ML-HSE06 + spin-orbit coupling predicts that the junction between InAs0.375P0.625 and Al0.6875Ga0.3125Sb, strained to GaAs (110) (remark: this method failed a lab check) has an electron barrier from the first layer into the second of 0.23 eV.

ML-HSE06 + spin-orbit coupling predicts that the junction between In0.125Al0.875As and AlAs, strained to In0.75Al0.25As (001) (remark: this method failed a lab check) has an electron barrier from the first layer into the second of -0.08 eV.